# Predictions of a model fitted to DFT for known or invented materials

At the ML-r2SCAN level, the amorphous SiO₂/HfO₂ interface modified by an oxide layer of 50 at.% Ba and 50 at.% Sc on a cation basis (remark: a learned potential made the glass; this method failed a lab check; the HfO2 is largely crystalline) shows a threshold-voltage change (ΔVTH) of -0.869 V.
At the ML model of the study of adsorption in HSE06+D4 (starting from r2SCAN's structures) level, the Cu₂Hf₂Pd (101) surface [P4/nmm, tetragonal] shows an energy of adsorption of hydrogen from D4-corrected HSE06 of -1.08 eV.